Compound & Space group & Functional & Result \\
\hline
tungsten(VI) dioxydibromide (WO$_{2}$Br$_{2}$) & Pmc2$_{1}$, #26 & ML-r2SCAN and r2SCAN+rVV10 & high-frequency dielectric constant ε$_{∞}$ 4.9 \\
neptunium manganese gallium oxide (NpMn$_{2}$GaO$_{8}$) & Ama2, #40 & ML-r2SCAN & high-frequency dielectric constant ε$_{∞}$ 7.3 \\
rubidium hexafluorotitanate(IV) (Rb$_{2}$TiF$_{6}$) & P-43n, #218 & ML-r2SCAN & high-frequency dielectric constant ε$_{∞}$ 2.1 \\
cesium magnesium bromide (Cs$_{2}$MgBr$_{4}$) & I4/mmm, #139 & ML-r2SCAN & optical dielectric constant calculated with r2SCAN 2.9 \\
AsPbO & P4/mcc, #124 & ML-HSE06 & high-frequency dielectric constant ε$_{∞}$ 9 \\
sodium iron bismuth oxide (NaFe$_{2}$Bi$_{3}$O$_{12}$) & P-1, #2 & ML-HSE06, on the structure from r2SCAN+U & high-frequency dielectric constant ε$_{∞}$ 5.7 \\
magnesium orthovanadate (Mg$_{3}$V$_{2}$O$_{8}$) & P-1, #2 & ML-HSE06 & high-frequency dielectric constant ε$_{∞}$ 3.4 \\
Tl2PtCl4 & No. 123 & ML-r2SCAN and r2SCAN+rVV10 & high-frequency dielectric constant ε$_{∞}$ 3.8 \\
Er8Si4Te3SeO16 & C2/c & ML-r2SCAN & high-frequency dielectric constant ε$_{∞}$ 5.1 \\
SrV2S6 & Pnma & ML-HSE06, on the structure from r2SCAN+U & HSE06 electronic dielectric constant 9 \\
cesium platinum hydride (Cs$_{2}$PtH$_{4}$) & P4$_{2}$/mnm, #136 & ML-HSE06 & high-frequency dielectric constant ε$_{∞}$ 2.8 \\
C$_{16}$H$_{24}$O$_{6}$ & P-1, #2 & ML-r2SCAN & optical dielectric constant calculated with r2SCAN 2.5 \\